Estimated by a model fitted to DFT

bulk hexagonal BN, Re at a site normally held by B paired with the F-on-N substitution at nearest-neighbour distance by ML-predicted HSE06 (remark: shallow levels aren't counted) -> location of ε(+3/+2) above the valence band edge 0.7 eV
beta-Ga2O3 [C2/m], B on Ga's site next to Sn on Ga's site by ML-predicted HSE06 (remark: shallow levels aren't counted) -> thermodynamic +2/+1 level above the valence band 0.24 eV
wurtzite GaN [P63mc], C_i-Cr_i complex by ML-HSE06 (remark: shallow levels aren't counted) -> transition level above valence band (+3/+2) 0.46 eV
bixbyite Y2O3, complex of Hf substituting for Y and Te in place of one O atom by estimated HSE06 (remark: shallow levels aren't counted) -> ε(+3/+1) referenced to the valence band edge 1.37 eV